Machine-learning estimates, not calculations

[surrogate r2SCAN+rVV10] cubic HoTl(100) on top of tetragonal WSi2(110): work of separation = 3.24 J/m²
[surrogate r2SCAN+rVV10] P63/mmc BaAgSb(0001) on I222 Ag2BaSnS4(100): work of separation = 0.65 J/m²
[surrogate r2SCAN+rVV10] Pt(111) bonded to rock salt-type TaC(110) (remark: this method has passed no lab check, and failed one on pairs that react): work of separation = 5.29 J/m²
[surrogate r2SCAN+rVV10] rock-salt InTe(100) on top of orthorhombic AlO2H(100) (remark: this method failed a lab check: work of separation): work of separation = 0.37 J/m²
[surrogate r2SCAN+rVV10] Ni(111) bonded to B-ended aluminium diboride-type VB2(0001) (remark: this method has passed no lab check, and failed one on pairs that react): work of separation = 4.89 J/m²
[surrogate r2SCAN+rVV10] Pm-3m TmAu(100) on Im-3m Fe(111): work of separation = 3.56 J/m²
[surrogate r2SCAN+rVV10] body-centered tetragonal In(101) on top of orthorhombic SrGa2Te4(110) (remark: this method failed a lab check: work of separation): work of separation = 0.8 J/m²
[surrogate r2SCAN+rVV10] cubic Cu3TaSe4(100) on top of cubic C(100): work of separation = 1.25 J/m²